## GaOCl in Pca21
ML-r²SCAN+rVV10 results
widest gap in the phonon density of states: 104 1/cm

## La2Fe2In in P4/mbm
ML-DFT (r2SCAN) results
widest gap in the phonon density of states: 6 1/cm